Surrogate-model predictions

According to ML-estimated HSE06 hybrid DFT, the Hf(i)-Ni(i) complex in monoclinic hafnium oxide has a binding energy (positive if they attract) (Hf_i(+1) + Ni_i(0) → Hf_i–Ni_i(+1)) of 0.65 eV.
At the estimated r2SCAN meta-GGA level, vacancy-assisted diffusion of substitutional As on O sites in alumina in R-3c, no. 167 (corundum, singly positive) shows a migration barrier of 2.89 eV.
At the ML-HSE06 hybrid DFT level, the Be(Zr)-Si(Zr) complex in monoclinic zirconia in P2_1/c, no. 14 shows a binding energy (positive if they attract) (Be_Zr(0) + Si_Zr(0) → Be_Zr–Si_Zr(0)) of 1.12 eV.
According to surrogate HSE06 hybrid DFT, the F(i)-Fe(i) complex in 4H-silicon carbide (remark: shallow levels aren't counted) has a transition level below conduction band (+1/0) of 2.11 eV.